# A fitted model's guesses (not simulated directly)

(010) TlCuTiS3 surface (Cmcm, #63) by ML-DFT (r2SCAN) => ionization potential 3.92 eV
(110) GaSb surface (F-43m, #216) by ML-DFT (r2SCAN) => ionization potential 4.68 eV
Sr2H2S (Ibam), (121) surface by ML-DFT (r2SCAN) => ionization potential 4.41 eV
(210) HgGaAsTe surface (P222_1, #17) by ML-r²SCAN+rVV10 => ionization potential 5.19 eV
Sr3In2O5Cl2 (I4/mmm), (001) surface by ML-DFT (r2SCAN) => ionization potential 6.11 eV
LiMgSc3GeS4 (Cm), (010) surface by ML-DFT (r2SCAN) => ionization potential 4.32 eV
(10-10) BaZn3Se4 surface (P3_121, #152) by ML-r²SCAN+rVV10 => ionization potential 5.25 eV
(100) Ag2PuSe2S surface (Cmc2_1, #36) by ML-r²SCAN+rVV10 => ionization potential 5.63 eV
(100) TbSmSe3 surface (Pnma, #62) by ML-r²SCAN+rVV10 (remark: 4f levels left out) => ionization potential 5.94 eV
(11-3) K2Sn3O7 surface (Pnma, #62) by ML-DFT (r2SCAN) => ionization potential 5.30 eV
(102) PbHf3O8 surface (P2, #3) by ML-DFT (r2SCAN) => ionization potential 6.71 eV
(221) Ce(HPO3)2 surface (C222, #21) by ML-r²SCAN+rVV10 => ionization potential 7.31 eV
(101) Rb3SCl surface (P4/nmm, #129) by ML-DFT (r2SCAN) => ionization potential 3.02 eV
(101) Rb8Nb6O19 surface (I4/m, #87) by ML-DFT (r2SCAN) => ionization potential 5.20 eV
Ca3CdON2 (P4/mmm), (100) surface by ML-DFT (r2SCAN) => ionization potential 2.88 eV
(010) AgMg2AlS4 surface (Cm, #8) by ML-DFT (r2SCAN) => ionization potential 5.79 eV
(102) CdB2SiP4 surface (I-42m, #121) by ML-DFT (r2SCAN) => ionization potential 5.43 eV
(001) CsDyBi2O5 surface (Pnma, #62) by ML-r²SCAN+rVV10 (remark: 4f levels left out) => ionization potential 4.49 eV
La2HAsO2 (Cmcm), (010) surface by ML-DFT (r2SCAN) => ionization potential 3.05 eV
(001) Sc3BiS6 surface (P2_1/m, #11) by ML-DFT (r2SCAN) => ionization potential 5.76 eV
(0001) ScTa3I6 surface (P6_322, #182) by ML-DFT (r2SCAN) => ionization potential 3.89 eV
(010) YNbO4 surface (Cmmm, #65) by ML-DFT (r2SCAN) => ionization potential 7.13 eV
(010) Pb4Sn2SbVO13 surface (Pmn2_1, #31) by ML-DFT (r2SCAN) => ionization potential 6.20 eV
(0001) AsTeAt surface (P3m1, #156) by ML-r²SCAN+rVV10 => ionization potential 5.20 eV